Machine-learning estimates, not calculations

## litharge-type SnO, +2 state of Si interstitial
estimated HSE06 results
rate-limiting migration barrier: 1.06 eV

## fluorite-type CoSi2, Ti on the Si site paired with a Si vacancy
ML-r2SCAN results
migration barrier: 1.96 eV

## ZrO2 in P21/c, interstitial Fe diffusion, monoclinic, charge +1
ML-r2SCAN results
migration barrier: 2.72 eV

## ZnO, C on O moving with a neighbouring V_O [-2], wurtzite
ML-estimated r2SCAN results
migration enthalpy: 2.71 eV

## GaAs in F-43m, Ta_i in charge state +2, zinc-blende
surrogate HSE06 results
hopping barrier for long-range diffusion: 1.91 eV

## In2O3, Ta in interstitial configuration in the +3 charge state, bixbyite
ML-r2SCAN results
hopping barrier for long-range diffusion: 1.71 eV

## In0.5Ga0.5As, with In and Ga in alternate (001) planes (the real alloy is mostly random), interstitial I atom in the +1 charge state
estimated HSE06 results
migration energy: 0.91 eV

## LiTaO3, Au on interstitial sites [+1], rhombohedral
ML-predicted r2SCAN results
migration barrier: 1.31 eV

## BAs, interstitially diffusing C with charge -1, zinc-blende
ML-predicted r2SCAN results
long-range migration barrier: 1.19 eV

## SnO2, vacancy-mediated W_Sn (V_Sn partner), q = -4, rutile
surrogate r2SCAN results
migration energy: 3.54 eV

## YF3, interstitial Sn atom with charge +2, orthorhombic
ML-estimated HSE06 results
migration barrier: 1.4 eV

## ZnSe in F-43m, sulfur hopping via vacancies, zinc-blende, on Se's site, paired with a vacancy of Se, charge 0
ML-estimated r2SCAN results
activation energy for migration: 2.25 eV